Output of a DFT surrogate for real and hypothetical materials

Task: estimate the ML-r2SCAN+rVV10 and r2SCAN result for barium lanthanum thallium sulfide (Ba2LaTlS5) (space group P-1).
Answer: electron–LO-phonon coupling constant αe 1.83

Task: estimate the ML-r2SCAN meta-GGA result for sodium lithium yttrium oxide (Na7LiY8O16) (space group I4_1/amd).
Answer: electron–LO-phonon coupling constant αe 2.56

Q: What does ML-r2SCAN+rVV10 and r2SCAN give for bismuth yttrium sulfide (BiYS3) (space group P2_1/m)?
A: The electron–LO-phonon coupling constant αe is 1.56.

Q: What does ML-r2SCAN+rVV10 and r2SCAN give for CuAl3Sb2Te2 (space group P-4m2)?
A: The electron–LO-phonon coupling constant αe is 0.161.

Task: estimate the ML-r2SCAN+rVV10 and r2SCAN result for CsBaSbS4 (space group Pnma).
Answer: electron–LO-phonon coupling constant αe 3.02

Task: estimate the ML-r2SCAN meta-GGA result for KRbP2O4 (space group Pbcm).
Answer: electron–LO-phonon coupling constant αe 8.6

Task: estimate the ML-r2SCAN meta-GGA result for Eu7Sb3O18 (space group P1).
Answer: electron–LO-phonon coupling constant αe 6.4

Q: What does ML-r2SCAN+rVV10 and r2SCAN give for sodium lanthanum yttrium sulfide (Na2La3YS9) (space group P2_1/m)?
A: The electron–LO-phonon coupling constant αe is 1.80.

Q: What does ML-r2SCAN meta-GGA give for Cs2BaP2O7 (space group C2/c)?
A: The electron–LO-phonon coupling constant αe is 3.8.

Task: estimate the ML-r2SCAN meta-GGA result for Ca4YLuBi2Br6O6 (space group P-1).
Answer: electron–LO-phonon coupling constant αe 3.34

Task: estimate the ML-r2SCAN meta-GGA result for Zn3Au2S6 (space group R3).
Answer: electron–LO-phonon coupling constant αe 0.55

Q: What does ML-r2SCAN meta-GGA give for Lu3Al3C2O5 (space group P6_3/mmc)?
A: The electron–LO-phonon coupling constant αe is 1.42.

Q: What does ML-r2SCAN+rVV10 and r2SCAN give for Ca3N2 (space group Pnma)?
A: The electron–LO-phonon coupling constant αe is 0.99.

Q: What does ML-r2SCAN+U give for SbGeO3 (space group P6_3mc)?
A: The electron–LO-phonon coupling constant αe is 1.73.

Q: What does ML-r2SCAN meta-GGA give for K2SeO3 (space group P21/c)?
A: The electron–LO-phonon coupling constant αe is 6.8.

Q: What does ML-r2SCAN+rVV10 and r2SCAN give for barium lanthanum phosphide (BaLa3P7) (space group P6_3mc)?
A: The electron–LO-phonon coupling constant αe is 0.78.

Task: estimate the ML-r2SCAN meta-GGA result for lanthanum phosphide (LaP7) (space group P2_1/c).
Answer: electron–LO-phonon coupling constant αe 0.48

Task: estimate the ML-r2SCAN meta-GGA result for orthorhombic rubidium perchlorate.
Answer: electron–LO-phonon coupling constant αe 5.3

Q: What does ML-r2SCAN meta-GGA give for MgBeSeS (space group R3m)?
A: The electron–LO-phonon coupling constant αe is 0.76.

Q: What does ML-r2SCAN meta-GGA give for Y2VO4(AsO4) (space group I-4m2)?
A: The electron–LO-phonon coupling constant αe is 3.65.

Task: estimate the ML-r2SCAN meta-GGA result for Sr3BN3 (space group P4/mmm).
Answer: electron–LO-phonon coupling constant αe 1.53

Q: What does ML-r2SCAN meta-GGA give for ReOsSi2P (space group Pbcn)?
A: The electron–LO-phonon coupling constant αe is 0.43.

Task: estimate the ML-r2SCAN meta-GGA result for Ni3ZnGe5O14 (space group P6_3/mmc).
Answer: electron–LO-phonon coupling constant αe 1.43

Task: estimate the ML-r2SCAN meta-GGA result for Ca5(AsO4)3Cl (space group P-1).
Answer: electron–LO-phonon coupling constant αe 2.86

Q: What does ML-r2SCAN meta-GGA give for MgBeZn6Se4S4 (space group Cm)?
A: The electron–LO-phonon coupling constant αe is 0.51.

Task: estimate the ML-r2SCAN meta-GGA result for TiAlBO5 (space group P21/c).
Answer: electron–LO-phonon coupling constant αe 4.8

Q: What does ML-r2SCAN meta-GGA give for Ca3BP3 (space group P4/mmm)?
A: The electron–LO-phonon coupling constant αe is 1.09.

Q: What does ML-r2SCAN meta-GGA give for scandium hafnium oxide (Sc2Hf2O7) (space group Fd-3m)?
A: The electron–LO-phonon coupling constant αe is 2.82.

Task: estimate the ML-r2SCAN meta-GGA result for strontium zinc oxide (SrZn4O5) (space group P3m1).
Answer: electron–LO-phonon coupling constant αe 1.10

Q: What does ML-r2SCAN meta-GGA give for scandium tantalate (ScTaO4) (space group Pnc2)?
A: The electron–LO-phonon coupling constant αe is 2.94.

Q: What does ML-r2SCAN+rVV10 and r2SCAN give for C6H4F3N (space group P2_12_12_1)?
A: The electron–LO-phonon coupling constant αe is 3.9.

Task: estimate the ML-r2SCAN+rVV10 and r2SCAN result for In2SiF6 (space group Fmmm).
Answer: electron–LO-phonon coupling constant αe 4.6